Neural-network predictions for known or invented materials.

At the ML-r2SCAN+rVV10 level, a-Zr–Ta–Y–O (13.6 at.% Zr, 10 at.% Ta, 9.7 at.% Y and 66.7 at.% O) (remark: a learned potential made the glass) shows a mass per unit volume of 6.38 g/cc.
According to ML-r2SCAN+rVV10, a-Si–Zr–P–O (12.8 at.% Si, 10.9 at.% Zr, 8.3 at.% P and 68.1 at.% O) (remark: a learned potential made the glass) has a mass per unit volume of 3.21 g/cc.
At the ML-r2SCAN level, NiP amorphous alloy (atomic ratio Ni:P = 79:21) (remark: a learned potential made the glass) shows a mass per unit volume of 8.16 g/cc.
At the ML-r2SCAN+rVV10 level, amorphous Hf65Ti19Mg16 oxide (remark: a learned potential made the glass) shows a mass per unit volume of 7.79 g/cc.
According to ML-r2SCAN+rVV10, a-AsSbTeSe (atomic ratio As:Sb:Te:Se = 2:14:17:67) (remark: a learned potential made the glass) has a mass per unit volume of 4.93 g/cc.
At the ML-r2SCAN+rVV10 level, a-SbTeS (atomic ratio Sb:Te:S = 12:27:61) (remark: a learned potential made the glass) shows a mass per unit volume of 3.90 g/cc.
At the ML-r2SCAN+rVV10 level, NbInSi amorphous alloy (atomic ratio Nb:In:Si = 55:33:12) (remark: a learned potential made the glass) shows a mass per unit volume of 7.73 g/cc.
According to ML-r2SCAN+rVV10, a-Si–Ti–Hf–Sc–O (13.2 at.% Si, 9.8 at.% Ti, 7.8 at.% Hf, 3 at.% Sc and 66.2 at.% O) (remark: a learned potential made the glass) has a mass per unit volume of 4.45 g/cc.
According to ML-r2SCAN+rVV10, a-Al–Ta–Sc–O (21.5 at.% Al, 9.1 at.% Ta, 5.8 at.% Sc and 63.6 at.% O) (remark: a learned potential made the glass) has a mass per unit volume of 4.98 g/cc.
According to ML-r2SCAN+rVV10, a-InSbSe (atomic ratio In:Sb:Se = 13:5:82) (remark: a learned potential made the glass) has a mass per unit volume of 4.81 g/cc.
At the ML-r2SCAN+rVV10 level, amorphous Ti79Se21 oxide (remark: a learned potential made the glass) shows a mass per unit volume of 3.99 g/cc.
At the ML-r2SCAN+rVV10 level, a-Te–Sc–O (19.5 at.% Te, 16.6 at.% Sc and 63.9 at.% O) (remark: a learned potential made the glass) shows a mass per unit volume of 4.81 g/cc.
According to ML-r2SCAN+rVV10, a-GeSeS (atomic ratio Ge:Se:S = 4:25:71) (remark: a learned potential made the glass) has a mass per unit volume of 2.64 g/cc.
According to ML-r2SCAN, Al₃Si amorphous alloy (remark: a learned potential made the glass) has a mass per unit volume of 3.49 g/cc.
At the ML-r2SCAN+rVV10 level, amorphous Si58La26Ni16 oxynitride with 28% N (remark: a learned potential made the glass) shows a mass per unit volume of 4.20 g/cc.
According to ML-r2SCAN+rVV10, a-Li–Sc–O (58.2 at.% Li, 5.1 at.% Sc and 36.7 at.% O) (remark: a learned potential made the glass) has a mass per unit volume of 2.49 g/cc.
According to ML-r2SCAN+rVV10, a-Si–Al–O–N (31.9 at.% Si, 9 at.% Al, 22.4 at.% O and 36.6 at.% N) (remark: a learned potential made the glass) has a mass per unit volume of 2.91 g/cc.
At the ML-r2SCAN+rVV10 level, a-Al–La–Ti–O (23.5 at.% Al, 11.8 at.% La, 3.9 at.% Ti and 60.8 at.% O) (remark: a learned potential made the glass) shows a mass per unit volume of 4.38 g/cc.
According to ML-r2SCAN+rVV10, a-Hf–Zr–Sc–O (21.1 at.% Hf, 9.2 at.% Zr, 3.7 at.% Sc and 66 at.% O) (remark: a learned potential made the glass) has a mass per unit volume of 7.89 g/cc.
At the ML-r2SCAN+rVV10 level, a-Sc–Ti–O (37.2 at.% Sc, 2.4 at.% Ti and 60.5 at.% O) (remark: a learned potential made the glass) shows a mass per unit volume of 3.84 g/cc.
At the ML-r2SCAN+rVV10 level, a-AgBTe (atomic ratio Ag:B:Te = 10:12:78) (remark: a learned potential made the glass) shows a mass per unit volume of 5.85 g/cc.
At the ML-r2SCAN+rVV10 level, amorphous Fe65Bi35 oxide (remark: a learned potential made the glass) shows a mass per unit volume of 6.92 g/cc.
According to ML-r2SCAN+rVV10, amorphous In67Mg33 oxynitride with 41% N (remark: a learned potential made the glass) has a mass per unit volume of 5.84 g/cc.
At the ML-r2SCAN+rVV10 level, amorphous Zn43Ge36As21 oxide (remark: a learned potential made the glass) shows a mass per unit volume of 4.77 g/cc.
At the ML-r2SCAN+rVV10 level, a-InSiTe (atomic ratio In:Si:Te = 29:36:35) (remark: a learned potential made the glass) shows a mass per unit volume of 5.06 g/cc.
At the ML-r2SCAN+rVV10 level, a-GeTeSe (atomic ratio Ge:Te:Se = 18:75:7) (remark: a learned potential made the glass) shows a mass per unit volume of 5.37 g/cc.
At the ML-r2SCAN+rVV10 level, a-In–Zn–Hf–O (27 at.% In, 9.4 at.% Zn, 4.5 at.% Hf and 59 at.% O) (remark: a learned potential made the glass) shows a mass per unit volume of 7.01 g/cc.
According to ML-r2SCAN+rVV10, amorphous Ta87Ga13 oxide (remark: a learned potential made the glass) has a mass per unit volume of 7.19 g/cc.
According to ML-r2SCAN+rVV10, amorphous Si65Mo19Al16 oxide (remark: a learned potential made the glass) has a mass per unit volume of 2.81 g/cc.
According to ML-r2SCAN+rVV10, a-In–Al–Ge–O (23.9 at.% In, 7.3 at.% Al, 7.3 at.% Ge and 61.5 at.% O) (remark: a learned potential made the glass) has a mass per unit volume of 5.83 g/cc.
At the ML-r2SCAN+rVV10 level, amorphous Si90Fe10 oxynitride with 45% N (remark: a learned potential made the glass) shows a mass per unit volume of 2.88 g/cc.
According to ML-r2SCAN, amorphous Zr81Si9Cu10 (remark: a learned potential made the glass) has a mass per unit volume of 6.49 g/cc.